Learned estimates of DFT results for known or invented materials.

We ran ML-r2SCAN on YWAlO [I4mm, tetragonal] and found that its predicted Eg is 0.00 eV.
We ran ML-r2SCAN+rVV10 on Cs3Li2AlAs2Te [Cmme, orthorhombic] and found that its predicted Eg is 1.79 eV.